Surrogate-model predictions

InBO₃(101̄4) grown on HfO₂(010) (Pbca)
functional: ML-predicted r2SCAN+rVV10
work of separation: 1.92 J/m²

Sc(0001)/rutile-type SnO₂(101) interface
functional: ML-predicted r2SCAN+rVV10
remark: this method failed a lab check: a work of adhesion's change between two substrates
work of separation: 6.82 J/m²

PtGe(101) grown on CuAl(112̄)
functional: ML-predicted r2SCAN+rVV10
work of separation: 2.62 J/m²

Cu₂GeTe₃(010) grown on Pd₄S(110)
functional: ML-predicted r2SCAN+rVV10
work of separation: 1.84 J/m²